According to ML-r2SCAN with HSE06 band edges, As on Se's site in GaSe2 (P21/c) (in the growth that favours it most) (remark: further charges may be stable) has a formation energy with the Fermi level at midgap of 0.77 eV. According to ML-HSE06, KLiMgSe3 (Cmcm) has a ΔEf of -1.10 eV/atom. According to ML-r2SCAN with hybrid band edges, amorphous AlO1.29N0.14 on InGaP2 (remark: a learned potential made the glass; this method failed a lab check) has a conduction-edge offset (Al1O1.29N0.14 minus InGaP2) of 2.10 eV. According to ML-r2SCAN+rVV10, a-Ga25.1In7Sn6.6O61.3 (remark: a learned potential made the glass) has a density (d) of 5.88 g/cm3.